About these data: all values are estimated by a machine-learned model of the named method and are neither calculated nor measured. Some random noise has been added.

The ML-r2SCAN+rVV10 prediction for the relaxed interfacial work of separation of a layer of Pt(111) on a substrate of IrO2(110) (rutile structure) with Al at an areal density of 13.8 nm^-2 sandwiched between them (remark: this method has passed no lab check, and failed one on pairs that react) is about 3.6 J/m2.
Result for fluorite-type CaF2(111) covered first with N at an areal density of 6.9 nm^-2 and then with Ir(001) (remark: this method failed a lab check: a work of adhesion's change between two substrates), ML-r2SCAN+rVV10 level, relaxed separation work: about 0.5 J/m².
For In(101) on CrB-type NbB(010) with F at a dose of 9.6e14 cm^-2 where the two meet (remark: this method has passed no lab check, and failed one on pairs that react), the relaxed interfacial work of separation expected from ML-r2SCAN+rVV10 is 0.80 J/m².
Going by ML-HSE06, the binding energy (energy released when two neutral defects form a neutral pair) for interstitial Ru paired with interstitial Ta at nearest-neighbour distance in In0.5Ga0.5As, with In and Ga in alternate (001) planes (the real alloy is mostly random) should be 2.2 eV.
Estimated binding energy (drop in energy from two distant neutral defects to one neutral pair) for a single C interstitial in the first coordination shell of the B interstitial in bulk 2H-WSe2 (ML-HSE06): 0.4 eV.
For the Zr_i defect at the plane of contact between Ir2Si and Si(110) (remark: an idealized interface), ML-r2SCAN gives the bulk-to-interface transfer energy (dopant energy at the best interface site minus that in the semiconductor) as about -4.0 eV.
We report the ML-HSE06 pair binding strength (energy by which the neutral pair lies below its separate neutral constituents) for a single Sb atom replacing Zr and one Cl atom in place of a host O atom side by side in ZrSiO4 (I41/amd) as about 1.4 eV.
Within ML-r2SCAN, the segregation energy (final minus initial energy as the dopant leaves the semiconductor interior for the best interface site) for P on a host lattice site in the interfacial region of W5Si3 (W5Si3 type)/Si(111) (remark: an idealized interface) comes to -1.51 eV.
